Machine-learning estimates, not calculations

[surrogate r²SCAN+rVV10] SiO2(101) [P4_12_12]/ZnTe(111)A: interface separation energy = 1.3 J m-2
[surrogate r²SCAN+rVV10] F-43m BeTe(110) on Ibam SiS2(010): interface separation energy = 0.16 J m-2
[surrogate r²SCAN+rVV10] LaPt2(110)/Ir2Si(001): interface separation energy = 3.53 J m-2
[surrogate r²SCAN+rVV10] Mg(10-10)/SiS2(100) (remark: this method failed a lab check: work of separation): interface separation energy = 0.19 J m-2
[surrogate r²SCAN+rVV10] LaZn5(10-10)/Ni3Se2(10-11): interface separation energy = 2.03 J m-2
[surrogate r²SCAN+rVV10] P-6m2 MoC(10-11) on Fm-3m Au(100): interface separation energy = 2.95 J m-2
[surrogate r²SCAN+rVV10] MoC(10-10)/perovskite CaSnO3(010) (remark: this method failed a lab check: work of separation): interface separation energy = 2.29 J m-2
[surrogate r²SCAN+rVV10] RbDyS2(0001)/CaSO4(100): interface separation energy = 0.26 J m-2
[surrogate r²SCAN+rVV10] BiI3(0001)/Sb2Te3(0001): interface separation energy = 0.26 J m-2
[surrogate r²SCAN+rVV10] Fm-3m NdTe(100) on Fm-3m KI(100) (remark: this method failed a lab check: work of separation): interface separation energy = 0.24 J m-2
[surrogate r²SCAN+rVV10] SnSe2(0001)/GaP(110): interface separation energy = 0.2 J m-2
[surrogate r²SCAN+rVV10] CoSn2(100)/Ti2AlC(0001): interface separation energy = 3.08 J m-2
[surrogate r²SCAN+rVV10] Im-3m W(110) on P4/mmm Ba2Nb5O9(001): interface separation energy = 1.95 J m-2
[surrogate r²SCAN+rVV10] Y2C3(100)/Pt(100): interface separation energy = 4.01 J m-2
[surrogate r²SCAN+rVV10] Pa-3 PtP2(110) on R-3 CaSnO3(10-14): interface separation energy = 1.48 J m-2
[surrogate r²SCAN+rVV10] Fm-3m HfC(100) on Fm-3m ScSe(100): interface separation energy = 0.98 J m-2
[surrogate r²SCAN+rVV10] Au(100)/LaPb3(110): interface separation energy = 2.01 J m-2
[surrogate r²SCAN+rVV10] TiC(100)/Tl2PtCl6(100) (remark: this method failed a lab check: work of separation): interface separation energy = 0.38 J m-2
[surrogate r²SCAN+rVV10] Li(110) on BaF2(110) (fluorite structure) (remark: this method failed a lab check: a work of adhesion's change between two substrates): work of interfacial separation per unit area = 0.62 J m-2
[surrogate r²SCAN+rVV10] Sb(0001) on CaTiO3(100) (orthorhombic perovskite structure) (remark: this method failed a lab check: a work of adhesion's change between two substrates): work of interfacial separation per unit area = 0.33 J m-2
[surrogate r²SCAN+rVV10] I4/mmm SnF4(001) on Fm-3m RbF(100): interface separation energy = 0.2 J m-2
[surrogate r²SCAN+rVV10] Ti2Se(100)/MoSi2(001): interface separation energy = 2.91 J m-2
[surrogate r²SCAN+rVV10] Pm-3m BaZrO3(110) on Fm-3m CdF2(110): interface separation energy = 1.64 J m-2
[surrogate r²SCAN+rVV10] VIr3(100)/BeAl2O4(101) (remark: this method failed a lab check: work of separation): interface separation energy = 2.31 J m-2
[surrogate r²SCAN+rVV10] I41/amd CaCrO4(101) on Pnma Rb2ZnCl4(011): interface separation energy = 0.48 J m-2
[surrogate r²SCAN+rVV10] Bi(01-12)/TlInSe2(110) (remark: this method failed a lab check: work of separation): interface separation energy = 0.54 J m-2
[surrogate r²SCAN+rVV10] Pm-3m FeNi3(100) on P42/mnm Bi2MgO6(100) (remark: this method failed a lab check: work of separation): interface separation energy = 3.97 J m-2
[surrogate r²SCAN+rVV10] AgScO2(01-12)/MgO(100): interface separation energy = 0.89 J m-2
[surrogate r²SCAN+rVV10] Pnma Ni2Si(100) on R-3m Tl2O(0001) (remark: this method failed a lab check: work of separation): interface separation energy = 1.28 J m-2
[surrogate r²SCAN+rVV10] NaCl(001) (rock salt type) with an Ir(001) overlayer (remark: this method failed a lab check: a work of adhesion's change between two substrates): work of interfacial separation per unit area = 0.55 J m-2
[surrogate r²SCAN+rVV10] CoGa(110)/GdScO3(001) (remark: this method failed a lab check: work of separation): interface separation energy = 1.49 J m-2
[surrogate r²SCAN+rVV10] SiTe2(01-11)/ZnF2(100) (remark: this method failed a lab check: work of separation): interface separation energy = 0.28 J m-2